IrSn2 on a 6H-SiC (000-1) substrate was studied in ML-DFT (r2SCAN), where its interface energy equals 1.50 J/m^2.